Estimated by a model fitted to DFT

crystal & theory & remark & interfacial work of separation [J/m^2] \\
\hline
film of Pt (110) on Ba3As2O8 (0001) & ML-estimated r²SCAN+rVV10 & this method failed a lab check: work of separation & 0.75 \\
Pnma CoB(001) on Fm-3m TiN(100) & ML-estimated r²SCAN+rVV10 & - & 2.64 \\
P63/mmc Co(10-11) on R-3 ZnPtF6(01-12) & ML-estimated r²SCAN+rVV10 & this method failed a lab check: work of separation & 0.97 \\
film of SiS2 (010) on orthorhombic perovskite BaTiO3 (100) & ML-estimated r²SCAN+rVV10 & - & 0.39 \\